compound  functional  remark  formation energy E_f [eV/atom]
amorphous Si69Pb31 oxide  ML-r²SCAN+rVV10  a learned potential made the glass  -2.59
a-Al0.96Si0.04O1.202N0.212  ML-r²SCAN+rVV10  a learned potential made the glass  -2.90
a-Zr0.66Hf0.34O0.615N0.923  ML-r²SCAN+rVV10  a learned potential made the glass  -2.46
a-(Al2O3)0.613(BaO)0.387  ML-r²SCAN+rVV10  a learned potential made the glass  -3.25
amorphous Mg53Sn8Se39  ML-r²SCAN+rVV10  a learned potential made the glass  -1.01
amorphous Si46Al28B14Zr12 oxynitride with 44% N  ML-r²SCAN+rVV10  a learned potential made the glass  -2.16
amorphous Fe45Co22B16Au17  ML-r2SCAN  a learned potential made the glass  0.07
a-(P2O5)0.534(La2O3)0.161(CaO)0.305  ML-r²SCAN+rVV10  a learned potential made the glass  -2.91
amorphous Si76B17Al5Na2 oxide  ML-r²SCAN+rVV10  a learned potential made the glass  -2.90
Co47Mo14Al9B30 metallic glass (at.%)  ML-r2SCAN  a learned potential made the glass  -0.06
amorphous Hf37Al34Si17Nb12 oxide  ML-r²SCAN+rVV10  a learned potential made the glass  -3.30
a-MgO0.469N0.354  ML-r²SCAN+rVV10  a learned potential made the glass  -1.68
amorphous As18Se47Te35  ML-r²SCAN+rVV10  a learned potential made the glass  0.06
a-Hf36B34H30 (at.%, 1.558 g/cm3)  ML-r²SCAN+rVV10  a learned potential made the glass  -0.50
a-B0.42La0.32Al0.26O0.913N0.391  ML-r²SCAN+rVV10  a learned potential made the glass  -2.60
a-(Ga2O3)0.389(ZnO)0.611  ML-r²SCAN+rVV10  a learned potential made the glass  -1.83
amorphous As15Zn85  ML-r²SCAN+rVV10  a learned potential made the glass  0.05
a-(La2O3)0.351(SiO2)0.568(ZnO)0.081  ML-r²SCAN+rVV10  a learned potential made the glass  -3.40
amorphous Te65Ge9Se26  ML-r²SCAN+rVV10  a learned potential made the glass  0.05
a-Si0.61Al0.27B0.12O0.217N1.059  ML-r²SCAN+rVV10  a learned potential made the glass  -1.40
amorphous Sn22Te55Se13S10  ML-r²SCAN+rVV10  a learned potential made the glass  -0.06
amorphous Ga25Si19Ge5Se51  ML-r²SCAN+rVV10  a learned potential made the glass  -0.37
a-(Ta2O5)0.606(Al2O3)0.229(PbO)0.165  ML-r²SCAN+rVV10  a learned potential made the glass  -2.97
a-Sb53Te25Se22 (at.%)  ML-r²SCAN+rVV10  a learned potential made the glass  -0.02